{"compound": "BiTeI", "space_group": "P-3m1, no. 164", "system": "(01-13) face", "method": "ML-DFT-r2SCAN", "ionization potential [eV]": 5.7}
{"compound": "ordered Ga0.5Al0.5F3", "space_group": "R-3, no. 148", "system": "niobium substitutional on aluminum (NbAl)", "method": "ML-DFT-HSE06", "remark": "further charges may be stable", "(+/0) thermodynamic transition level above the valence band edge [eV]": 5.9}
{"compound": "La2ZnAl7", "space_group": "P4mm", "method": "ML-DFT-r2SCAN", "ωp [eV]": 4.0}
{"compound": "C15H12O5", "space_group": "P-1", "method": "ML-DFT-HSE06", "predicted E_gap [eV]": 3.3}
{"compound": "intermetallic Sc2MoTl", "space_group": "Fm-3m, no. 225", "method": "ML-r²SCAN+rVV10", "shear modulus [GPa]": 41}
{"compound": "intermetallic Zr8Pt4Zn19", "space_group": "P-3m1, no. 164", "system": "(0001) face", "method": "ML-DFT-r2SCAN", "surface energy σ [J m⁻²]": 1.6}
{"compound": "Pt2LiN", "space_group": "Immm", "system": "(110) surface", "method": "ML-DFT-r2SCAN", "surface energy σ [J m⁻²]": 0.9}
{"compound": "copper titanium oxide (Cu3TiO4)", "space_group": "P-1, no. 2", "method": "ML-r²SCAN+U", "incompressibility [GPa]": 117}
{"compound": "rubidium beryllium chromium fluoride (RbBe2CrF8)", "space_group": "R-3, no. 148", "method": "ML-r²SCAN+U", "predicted E_gap [eV]": 4.1}
{"compound": "BaHf6UCoS6", "space_group": "P4mm, no. 99", "system": "interstitial sulfur diffusion, path: the easiest", "method": "ML-r²SCAN+rVV10 on a learned potential's paths", "Em [eV]": 1.3}
{"compound": "HoTl(111)/TiAl(101) interface", "method": "ML-r²SCAN+rVV10", "remark": "this method failed a lab check", "ideal work of separation (W_sep) [J m⁻²]": 2.3}
{"compound": "interface of In0.25Ga0.75N with In0.0625Al0.5Ga0.4375N on a (0001) GaN substrate", "method": "ML-HSE06 with spin–orbit coupling", "remark": "this method failed a lab check", "CBM of In0.0625Al0.5Ga0.4375N relative to In0.25Ga0.75N [eV]": 1.1}